Machine-learning estimates, not calculations

ML-r2SCAN+rVV10 gives Al(001) on Ti5Si3(10−10) (Mn5Si3 structure) (remark: this method has passed no lab check, and failed one on pairs that react) an interfacial work of separation of 2.81 J m-2.

ML-r2SCAN+rVV10 predicts that P-6m2 LiPd(10-11) on C2/m CuAl(10-1) has an interfacial work of separation of 2.69 J m-2.

ML-r2SCAN+rVV10 predicts that Nb4O5 (101)/KErS2 (0001) (remark: this method failed a lab check: work of separation) has an interfacial work of separation of 0.86 J m-2.

ML-r2SCAN+rVV10 gives BaHI (001)/MnF2 (100) an interfacial work of separation of 0.25 J m-2.